Co$_{7}$Li$_{14}$Lu (R$\bar{3}$m, No. 166) was studied in ML-r2SCAN, where its incompressibility equals 35.2 GPa.
Within ML-r²SCAN+U and HSE06, Co$_{21}$F$_{30}$FeO$_{14}$ (P2$_{1}$/c, No. 14) is found to have an ε$_{s}$ of 8.0.
MgYZn$_{4}$ (Pmmn, No. 59) was studied in ML-r2SCAN, where its rigidity modulus equals 41.7 GPa.
CsNi2Se3 (P-3m1) was studied in ML-r²SCAN+rVV10 and HSE06, where its optical dielectric constant equals 9.6.